Output of a DFT surrogate for possibly hypothetical materials:

CaCuScSe3 (space group Cmcm), Br_Se defect by ML-HSE06 (remark: further charges may be stable) -> acceptor level (0/−) above Ev 1.7 eV